ML-r2SCAN+rVV10 gives NbSrKO₄ [Pnma, No. 62] a hole mass of 4 m_e.

ML-r2SCAN+rVV10 predicts that Cs2ZnSe2 [Pbam] has a hole mass of 2.3 m_e.

ML-r2SCAN+rVV10 gives C₂H₈AgGeNS₄ [P2₁, No. 4] a hole mass of 3 m_e.

ML-r2SCAN+rVV10 gives N₆H₆ [Pbca, No. 61] a hole mass of 4 m_e.

ML-r2SCAN predicts that GdMg3N3 [P63/mmc] has a hole mass of 1.1 m_e.

ML-r2SCAN+U gives MnKHP₃O₁₀ [P1̄, No. 2] a hole mass of 6 m_e.

ML-r2SCAN predicts that KAlCl2F2 [P4/mmm] has a hole mass of 1.9 m_e.

ML-r2SCAN+rVV10 predicts that CsBr₄ [C2/m, No. 12] has a hole mass of 1.9 m_e.